Properties predicted by machine learning for materials that may not exist:

When monoclinic Au₄Mo₃Tl₃ThRbS₁₂ [P2] is calculated with ML-r2SCAN+rVV10 shifted to the HSE06 gap, the α at 589 nm (direct transitions only) is 1.4 per μm.
When Ba3Sr5GeO10 [Cmm2] is calculated with ML-r2SCAN shifted to the HSE06 gap, the α at 589 nm (direct transitions only) is 0.0 per μm.
When tetragonal HgNaRb₂F₆ [I4/mmm] is calculated with ML-r2SCAN shifted to the HSE06 gap, the α at 589 nm (direct transitions only) is 0.2 per μm.
We ran ML-r2SCAN shifted to the HSE06 gap on triclinic SrGe₁₂Bi₁₅S₆O₄₂ [P1] and found that its α at 589 nm (direct transitions only) is 0.8 per μm.
When Ba3SrTa2O9 [P-3m1] is calculated with ML-r2SCAN+U shifted to the HSE06 gap, the α at 589 nm (direct transitions only) is 0.0 per μm.
We ran ML-r2SCAN shifted to the HSE06 gap on cubic Zn₃SrCs₄F₁₂ [Im3̄m] and found that its α at 589 nm (direct transitions only) is 0.0 per μm.
We ran ML-r2SCAN shifted to the HSE06 gap on tetragonal CdPb₂Si₂O₇ [I4̄] and found that its α at 589 nm (direct transitions only) is 0.0 per μm.
We ran ML-r2SCAN shifted to the HSE06 gap on monoclinic NaFrB₃H₁₀ [P2₁/c] and found that its α at 589 nm (direct transitions only) is 0.0 per μm.
We ran ML-r2SCAN+U shifted to the HSE06 gap on KTi3V2(PO4)6 [P1] and found that its α at 589 nm (direct transitions only) is 2.7 per μm.
We ran ML-r2SCAN shifted to the HSE06 gap on Bi2ScO4F [P4/mmm] and found that its α at 589 nm (direct transitions only) is 0.0 per μm.
When triclinic C₂₈H₂₆P₄S₄ [P1̄] is calculated with ML-r2SCAN+rVV10 shifted to the HSE06 gap, the α at 589 nm (direct transitions only) is 0.0 per μm.
We ran ML-r2SCAN+U shifted to the HSE06 gap on triclinic NaTi₃V₂P₆O₂₄ [P1] and found that its α at 589 nm (direct transitions only) is 2.9 per μm.
We ran ML-r2SCAN shifted to the HSE06 gap on orthorhombic BaRbAsO₄ [Pnma] and found that its α at 589 nm (direct transitions only) is 0.0 per μm.
When rhombohedral PaLa₃Cs₃S₈ [R3̄m] is calculated with ML-r2SCAN+rVV10 shifted to the HSE06 gap, the α at 589 nm (direct transitions only) is 0.7 per μm.
We ran ML-r2SCAN shifted to the HSE06 gap on tetragonal IrBa₂O₄ [P4/mmm] and found that its α at 589 nm (direct transitions only) is 0.0 per μm.
We ran ML-r2SCAN shifted to the HSE06 gap on monoclinic PuCa₂K₃O₆ [C2/m] and found that its α at 589 nm (direct transitions only) is 0.0 per μm.
We ran ML-r2SCAN+U shifted to the HSE06 gap on monoclinic CoNdB₅O₁₀ [P2₁/c] and found that its α at 589 nm (direct transitions only) is 0.0 per μm.
We ran ML-r2SCAN+rVV10 shifted to the HSE06 gap on rhombohedral MgNI [R3̄m] and found that its α at 589 nm (direct transitions only) is 0.0 per μm.
We ran ML-r2SCAN+rVV10 shifted to the HSE06 gap on Rb2NbBr5Cl [I4mm] and found that its α at 589 nm (direct transitions only) is 0.2 per μm.
When hexagonal ReGaCs₂N₄ [P6̄m2] is calculated with ML-r2SCAN+rVV10 shifted to the HSE06 gap, the α at 589 nm (direct transitions only) is 0.0 per μm.
We ran ML-r2SCAN+rVV10 shifted to the HSE06 gap on hexagonal PdK₆S₄ [P6₃mc] and found that its α at 589 nm (direct transitions only) is 4.7 per μm.
When monoclinic Ga₂Tb₄O₉ [P2₁/c] is calculated with ML-r2SCAN shifted to the HSE06 gap, the α at 589 nm (direct transitions only) is 0.0 per μm.
We ran ML-r2SCAN+rVV10 shifted to the HSE06 gap on orthorhombic HfCdCs₂S₄ [Fddd] and found that its α at 589 nm (direct transitions only) is 0.0 per μm.
We ran ML-r2SCAN+U shifted to the HSE06 gap on rhombohedral Re₂CoMg₄O₁₂ [R3̄m] and found that its α at 589 nm (direct transitions only) is 0.1 per μm.
When monoclinic Tl₃Ce₄Ac₂Rb₃Te₆S₆ [C2/m] is calculated with ML-r2SCAN+rVV10 shifted to the HSE06 gap, the α at 589 nm (direct transitions only) is 0.0 per μm.
We ran ML-r2SCAN shifted to the HSE06 gap on CaAg2GeO4 [I222] and found that its α at 589 nm (direct transitions only) is 0.1 per μm.
When trigonal InYCaCl₆ [P3̄1c] is calculated with ML-r2SCAN+rVV10 shifted to the HSE06 gap, the α at 589 nm (direct transitions only) is 0.0 per μm.
We ran ML-r2SCAN+rVV10 shifted to the HSE06 gap on trigonal Sn₂RbCsSb₂ [P3m1] and found that its α at 589 nm (direct transitions only) is 21.8 per μm.
We ran ML-r2SCAN shifted to the HSE06 gap on monoclinic Cs₄GeO₃N₂H₄ [P2₁/c] and found that its α at 589 nm (direct transitions only) is 0.0 per μm.
When triclinic caesium hexafluorophosphate [P1̄] is calculated with ML-r2SCAN shifted to the HSE06 gap, the α at 589 nm (direct transitions only) is 0.0 per μm.
When Cs4H2O7 [C2] is calculated with ML-r2SCAN+U shifted to the HSE06 gap, the α at 589 nm (direct transitions only) is 0.0 per μm.
When BeAlCrBS5 [I-4] is calculated with ML-r2SCAN shifted to the HSE06 gap, the α at 589 nm (direct transitions only) is 0.8 per μm.